Surrogate-model predictions

ML-r²SCAN+rVV10 predicts that the tetragonal Sn (100)/cubic Cu<sub>3</sub>TaTe<sub>4</sub> (110) interface (remark: this method failed a lab check: work of separation) has a work of separation of 0.69 J/m². ML-r²SCAN+rVV10 gives the rhombohedral RbSmSe<sub>2</sub> (10-14)/rhombohedral RbDyO<sub>2</sub> (10-14) interface a work of separation of 0.62 J/m². ML-r²SCAN+rVV10 predicts that Fd-3m LaRh2(111) on Pn-3m Cu2O(111) (remark: this method failed a lab check: work of separation) has a work of separation of 2.29 J/m². ML-r²SCAN+rVV10 gives the orthorhombic HfSi<sub>2</sub> (010)/cubic ScPt<sub>3</sub> (100) interface a work of separation of 4.55 J/m².